Q: What does ML-r²SCAN+rVV10 give for amorphous Sn35Si12Se34Zr19 (remark: a learned potential made the glass)?
A: The formation energy per atom is -0.42 eV per atom.

Task: estimate the ML-r²SCAN+rVV10 result for a-AsSbTeSe (atomic ratio As:Sb:Te:Se = 25:22:34:19) (remark: a learned potential made the glass).
Answer: formation energy per atom 0.01 eV per atom

Task: estimate the ML-r²SCAN+rVV10 result for a-B–Si–Y–O–N (23.2 at.% B, 13.9 at.% Si, 3.7 at.% Y, 41.5 at.% O and 17.8 at.% N) (remark: a learned potential made the glass).
Answer: formation energy per atom -2.22 eV per atom

Q: What does ML-r²SCAN+rVV10 give for a-Nb25.1Al4.8O70.1 (remark: a learned potential made the glass)?
A: The formation energy per atom is -2.88 eV per atom.

Task: estimate the ML-r2SCAN result for amorphous Fe77Co15P8 (remark: a learned potential made the glass).
Answer: formation energy per atom 0.01 eV per atom

Task: estimate the ML-r2SCAN result for LaTiB amorphous alloy (atomic ratio La:Ti:B = 51:35:14) (remark: a learned potential made the glass).
Answer: formation energy per atom 0.10 eV per atom

Task: estimate the ML-r²SCAN+rVV10 result for a-In23.5Sn12.3Zr1.5O62.8 (remark: a learned potential made the glass).
Answer: formation energy per atom -1.86 eV per atom

Task: estimate the ML-r²SCAN+rVV10 result for a-InSiTe (atomic ratio In:Si:Te = 14:3:83) (remark: a learned potential made the glass).
Answer: formation energy per atom -0.04 eV per atom

Q: What does ML-r²SCAN+rVV10 give for amorphous Bi55Zr45 oxide (remark: a learned potential made the glass)?
A: The formation energy per atom is -2.46 eV per atom.

Q: What does ML-r²SCAN+rVV10 give for a-Ta17.9Ge12.4O69.7 (remark: a learned potential made the glass)?
A: The formation energy per atom is -2.53 eV per atom.

Q: What does ML-r²SCAN+rVV10 give for a-Al22.8La13.2Ga4O60 (remark: a learned potential made the glass)?
A: The formation energy per atom is -3.31 eV per atom.

Q: What does ML-r²SCAN+rVV10 give for amorphous La59Ni41 oxide (remark: a learned potential made the glass)?
A: The formation energy per atom is -2.95 eV per atom.